Predictions of a model fitted to DFT for known or invented materials:

Calculations on amorphous Ge30As4Se66 with ML-r²SCAN (remark: a learned potential made the glass) yield a static relative permittivity εr of 8.4.

With ML-r²SCAN, we obtain for amorphous Ge17Al6Se43In34 (remark: a learned potential made the glass) a static relative permittivity εr of 23.8.